About these data: all values are estimated by a machine-learned model of the named method and are neither calculated nor measured. Some random noise has been added.

The ML-estimated HSE06 prediction for the interstitial detachment energy (cost of moving the added interstitial far from the cluster, all species neutral) of an interstitial B atom attached to a vacancy with four S on neighbouring lattice sites in silicon is 1.7 eV.
The attachment energy (one extra neutral interstitial joining a neutral cluster, positive if bound) for interstitial S bound to a monovacancy with four Al substituted in its first shell in silicon, according to ML-estimated HSE06, is 6.3 eV.
Using ML-estimated HSE06, we find that the binding energy (cost of moving the two defects far apart, all species neutral) for a complex of substitutional Ga on the Ge site and Ag on the Ge sublattice at nearest-neighbour separation in germanium is 0.22 eV.
Q: What is the ML-estimated HSE06 trapping energy (energy released when the neutral cluster binds one more neutral interstitial) for the Ni interstitial bound to a single AlV defect in silicon? A: 3.1 eV.
The ML-estimated r2SCAN data give the segregation energy (negative when the best interface site is more stable than a site inside the semiconductor) for the Cu_i defect at the NbPd3/Ge(001) interface (remark: an idealized interface) as about -1.53 eV.
For a system consisting of Be on the Si sublattice at the interface between ScGe and Si(110) (remark: an idealized interface), the ML-estimated r2SCAN best-site segregation energy is -2.24 eV.
For interstitial Na next to a single Br atom replacing O in anatase TiO2, we find the ML-estimated HSE06 pair binding energy (neutral charge states, negative if unbound) to be -0.1 eV.
Property: binding energy (cost of moving the two defects far apart, all species neutral); system: Cu2O (Pn-3m) with a vacancy left by a missing Cu atom sitting right next to interstitial B; ML-estimated HSE06 value: 2.58 eV.
For RuAl(110) in contact with Mg-ended KMgF3(001) (cubic perovskite structure) across an interface containing S at an areal density of 7.4 nm^-2 (remark: not checked against measurements), the ML-estimated r2SCAN interfacial work of separation (both surfaces relaxed, impurity retained by the one that binds it more strongly) is 0.0 J/m2.
